Estimates, from a fitted model

For each compound: ML-estimated optical refractive index; ML-estimated α_L [10⁻⁶ K⁻¹]; ML-estimated Young modulus [GPa]; ML-estimated formation enthalpy [eV/atom]
K6Sn2S7 [P21/c]: 1.91, 26.3, 22.2, -1.21
GeIrO3: 2.51, 5.6, 181, -1.27
HgCd2I4: 2.25, 24.2, 19.5, -0.61
CrMnH2O2F3: 1.67, 12.2, 84, -2.22
B2Si2O7: 1.57, 9.8, 151, -2.92
ZrS3O8: 1.79, 18.3, 43.1, -1.88
SrCl2O7H2: 1.56, 35.0, 35.2, -0.87
Tl2Mn2W3O12: 2.02, 11.7, 57, -2.00